At the ML-r2SCAN+rVV10 with HSE06 band edges level, SiGe (110) (F$\bar{4}$3m) on top of La$_2$Si$_2$O$_7$ (011) (P2$_1$/c) shows a conduction band offset of the film with respect to the substrate of -3.0 eV. At the ML-r2SCAN level, the Y-Sc-Ti-Ir compound Y$_3$Sc$_3$Ti$_2$Ir$_2$ (P$\bar{3}$1m, No. 162) shows a speed of longitudinal sound waves of 4.2 km s⁻¹. According to ML-r2SCAN+rVV10, a C (0001) (P6$_3$/mmc)/Rb$_2$S$_3$ (110) (Cmc2$_1$) junction has a d$_{min}$ (film–substrate) of 3.2 Å. According to ML-r2SCAN, the Mn-Al-Ga compound MnAl$_2$Ga$_6$ (C2/m, No. 12) has a ρ$_{0λ}$ along the best axis of 13 ×10⁻¹⁶ Ω m². According to ML-PBEsol, the Sn-Pt-Tl compound Sn$_2$Pt$_4$Tl$_3$ (Cmce, No. 64) has a Young's modulus of elasticity of 73 GPa. At the ML-r2SCAN level, K5Pr4Si4O16F (I-4) shows a maximum longitudinal piezoelectric stress coefficient of 0.1 C m⁻². According to ML-r2SCAN+SOC, Sr4Sb4O11 (Pm) has an energy separation of the spin-split conduction bands of 2 meV. According to ML-r2SCAN, the La-Rh-Ga compound LaRh$_4$Ga$_3$ (R$\bar{3}$m, No. 166) has a lightness in the CIE L*a*b* color space of 78. According to ML-r2SCAN+rVV10, BiO$_2$S (P$\bar{4}$2$_1$m, No. 113) has a centroid of the phonon DOS of 290 1/cm. At the ML-r2SCAN level, CaPt2GeB (P4/nmm) shows a ρλ along the worst axis of 33 ×10⁻¹⁶ Ω m². According to ML-r2SCAN, the gallium boride GaB$_2$ (Fd$\bar{3}$m, No. 227) has an elastic modulus c$_{12}$ of 95 GPa. At the ML-r2SCAN+U level, Mn$_2$InSbSO$_{10}$ (P$\bar{4}$, No. 81) (300 K) shows a κ$_{ph}$ ∥ c of 3.5 W m⁻¹ K⁻¹.